Surrogate-model predictions

surrogate r2SCAN+rVV10 run on film of BaTe3 (101) on tetragonal BaTiO3 (210) finished: work of separation per unit area = 0.96 J/m²
surrogate r2SCAN+rVV10 run on P4/mmm TaRu(101) on P63/mmc BaAgP(10-10) (remark: this method failed a lab check: work of separation) finished: work of separation per unit area = 1.81 J/m²